Estimated by a model fitted to DFT

crystal & theory & remark & ideal work of separation (W$_{sep}$) [J/m²] \\
\hline
tetragonal ZrSiS (001) on a cubic V$_3$Sb (110) substrate & ML-estimated r2SCAN+rVV10 & - & 2.7 \\
tetragonal Sn (110) on a hexagonal KSnAs (10$\bar{1}$0) substrate & ML-estimated r2SCAN+rVV10 & this method failed a lab check: work of separation & 0.6 \\
hexagonal Zr (0001) on a tetragonal Zr$_3$Te (100) substrate & ML-estimated r2SCAN+rVV10 & - & 2.9 \\
tetragonal Mo$_2$N (001) on a tetragonal Ta$_2$B (001) substrate & ML-estimated r2SCAN+rVV10 & - & 5.2 \\
P-Ti$_3$AlC (111) on an orthorhombic SrZnO$_2$ (100) substrate & ML-estimated r2SCAN+rVV10 & this method failed a lab check: work of separation & 2.3 \\
rhombohedral Ti$_5$Al$_2$C$_3$ (0001) on a rhombohedral InF$_3$ (0001) substrate & ML-estimated r2SCAN+rVV10 & this method failed a lab check: work of separation & 5.3 \\
monoclinic Sr$_2$Ru$_3$O$_{10}$ (10$\bar{1}$) on a cubic TiRu (110) substrate & ML-estimated r2SCAN+rVV10 & - & 5.2 \\
hexagonal YSi$_2$ (10$\bar{1}$1) on an orthorhombic SrSn (111) substrate & ML-estimated r2SCAN+rVV10 & - & 1.1 \\
cubic FeCo (110) on a tetragonal Cu$_2$ZnSiTe$_4$ (110) substrate & ML-estimated r2SCAN+rVV10 & this method failed a lab check: work of separation & 1.8 \\
A15 Nb$_3$Te (110) on a cubic Y$_2$O$_3$ (110) substrate & ML-estimated r2SCAN+rVV10 & this method failed a lab check: work of separation & 2.1 \\
tetragonal MnPd (001) on a cubic YP (100) substrate & ML-estimated r2SCAN+rVV10 & - & 2.7 \\
P63/mmc Ti2AlN(0001) on P213 PdGa(100) & ML-estimated r2SCAN+rVV10 & - & 3.7 \\
hexagonal CuScO$_2$ (11$\bar{2}$2) on a cubic AlP (110) substrate & ML-estimated r2SCAN+rVV10 & - & 1.7 \\
Pbcn W2C(101) on P-4m2 AlInAs2(100) [zincblende (110)] & ML-estimated r2SCAN+rVV10 & this method failed a lab check: work of separation & 2.7 \\
P-4m2 InGaP2(100) [zincblende (110)] on Fm-3m Li3Sb(110) & ML-estimated r2SCAN+rVV10 & - & 0.9 \\
Cmcm ZrSi(010) on Fm-3m TiC(100) & ML-estimated r2SCAN+rVV10 & - & 2.3 \\